Crystal  Method  Remark  Density ρ [g/cm3]
melt-quenched amorphous In₅₈Se₃₀Ga₁₂  ML-r2SCAN+rVV10  a learned potential made the glass  6.01
amorphous B54Si42Al4 oxynitride with 10% N  ML-r2SCAN+rVV10  a learned potential made the glass  2.07
melt-quenched amorphous ZnO-B₂O₃ (molar ratio 91.3:8.7)  ML-r2SCAN+rVV10  a learned potential made the glass  5.02
amorphous Hf45Mg39Zr16 oxynitride with 81% N  ML-r2SCAN+rVV10  a learned potential made the glass  7.06
melt-quenched amorphous Se₆₀Zr₂₂As₉Ti₉  ML-r2SCAN+rVV10  a learned potential made the glass  4.96
amorphous Sb52P13Te35  ML-r2SCAN+rVV10  a learned potential made the glass  5.76
amorphous Y38Bi26Si22Zr14 oxynitride with 49% N  ML-r2SCAN+rVV10  a learned potential made the glass  5.79
melt-quenched amorphous Al₀.₅₄Si₀.₄₆O₁.₆N₀.₀₈  ML-r2SCAN+rVV10  a learned potential made the glass  2.72
amorphous Ir93Ge7 oxide  ML-r2SCAN+rVV10  a learned potential made the glass  8.10
melt-quenched amorphous Se₆₃S₂₇Al₁₀  ML-r2SCAN+rVV10  a learned potential made the glass  3.52
melt-quenched amorphous Ta₂O₅-SiO₂ (molar ratio 75.4:24.6)  ML-r2SCAN+rVV10  a learned potential made the glass  6.73
amorphous Si67Zn33 oxide  ML-r2SCAN+rVV10  a learned potential made the glass  2.98
melt-quenched amorphous Te₅₂Se₃₉Ge₉  ML-r2SCAN+rVV10  a learned potential made the glass  5.10
melt-quenched amorphous HfO₂-GeO₂-SiO₂ (molar ratio 86:9:5)  ML-r2SCAN+rVV10  a learned potential made the glass  8.68
melt-quenched amorphous Al₀.₃₉Hf₀.₃₈Si₀.₂₃O₁.₀₆N₀.₅  ML-r2SCAN+rVV10  a learned potential made the glass  5.96
melt-quenched amorphous P₂O₅-SnO₂-SiO₂ (molar ratio 53.8:30.8:15.4)  ML-r2SCAN+rVV10  a learned potential made the glass  3.20
melt-quenched amorphous Ta₂O₅-GeO₂-SiO₂ (molar ratio 53.8:35.4:10.8)  ML-r2SCAN+rVV10  a learned potential made the glass  6.36
a-Co₈₃Sc₁₇  ML-DFT (r2SCAN)  a learned potential made the glass  7.42
a-Pd₅₁Co₄₉  ML-DFT (r2SCAN)  a learned potential made the glass  9.99
amorphous Ni33Au50P17  ML-DFT (r2SCAN)  a learned potential made the glass  13.33
amorphous Ti47Ge13Te40  ML-r2SCAN+rVV10  a learned potential made the glass  5.30
melt-quenched amorphous Al₂O₃-HfO₂-ZrO₂ (molar ratio 38.9:40.3:20.8)  ML-r2SCAN+rVV10  a learned potential made the glass  5.76
amorphous Al48Ta47Ti5 oxide  ML-r2SCAN+rVV10  a learned potential made the glass  5.86
melt-quenched amorphous Y₂O₃-ZrO₂-HfO₂ (molar ratio 31.6:40.8:27.6)  ML-r2SCAN+rVV10  a learned potential made the glass  6.20
melt-quenched amorphous Bi₄₂Se₃₈Te₂₀  ML-r2SCAN+rVV10  a learned potential made the glass  6.65
melt-quenched amorphous Ga₂O₃-La₂O₃-Al₂O₃-SrO (molar ratio 34.2:27.9:18:19.8)  ML-r2SCAN+rVV10  a learned potential made the glass  5.08
a-Ni₄₇Hf₃₄Zr₁₉  ML-DFT (r2SCAN)  a learned potential made the glass  10.68
melt-quenched amorphous Ta₂O₅-TiO₂-Bi₂O₃ (molar ratio 57:34.7:8.3)  ML-r2SCAN+rVV10  a learned potential made the glass  7.13
melt-quenched amorphous Sc₂O₃-Ta₂O₅-HfO₂ (molar ratio 43.4:20.5:36.1)  ML-r2SCAN+rVV10  a learned potential made the glass  6.52
melt-quenched amorphous Se₅₁In₃₃Ag₁₆  ML-r2SCAN+rVV10  a learned potential made the glass  6.15
melt-quenched amorphous Al₀.₅₄Si₀.₃₇Sr₀.₀₉O₀.₈N₀.₅₆  ML-r2SCAN+rVV10  a learned potential made the glass  3.15
melt-quenched amorphous In₂O₃-SnO₂-GeO₂-Nb₂O₅ (molar ratio 28.5:35.8:31.8:4)  ML-r2SCAN+rVV10  a learned potential made the glass  6.10